Machine-learning estimates, not calculations

Compound; Theory; Remark; Work of separation [J/m²]
Tl(0001) on OsO2(101) (rutile structure); ML-predicted r2SCAN+rVV10; this method has passed no lab check, and failed one on pairs that react; 1.08
I-4 ZnGa2Se4(100) on Pa-3 RuS2(100); ML-predicted r2SCAN+rVV10; -; 0.65
P-3m1 Co2AlSi2(0001) on Fm-3m Li2O(111); ML-predicted r2SCAN+rVV10; this method failed a lab check: work of separation; 0.49
Cmcm TiSi2(010) on Fm-3m HgF2(111); ML-predicted r2SCAN+rVV10; this method failed a lab check: work of separation; 3.21
film of hexagonal NbN(10-11) on tetragonal CuAu(101); ML-predicted r2SCAN+rVV10; -; 3.09
film of TaN(10-11) (P-62m) on monoclinic CoGe(110); ML-predicted r2SCAN+rVV10; -; 3.22
Au(001) on LiAlO2(100) (γ-LiAlO2 structure); ML-predicted r2SCAN+rVV10; this method failed a lab check: a work of adhesion's change between two substrates; 0.56
R-3m RbYS2(11-20) on R-3m MgAl2Se4(0001); ML-predicted r2SCAN+rVV10; -; 0.25
film of monoclinic Pt₆Si₅(001) on tetragonal ZrH₂(101); ML-predicted r2SCAN+rVV10; -; 2.59
film of cubic Fe(110) on fcc Au(100); ML-predicted r2SCAN+rVV10; -; 3.61
film of B2 VTc(111) on hexagonal ZnS(10-10); ML-predicted r2SCAN+rVV10; this method failed a lab check: work of separation; 2.05
film of hexagonal Ta₅N₆(0001) on cubic Ca(111); ML-predicted r2SCAN+rVV10; -; 2.12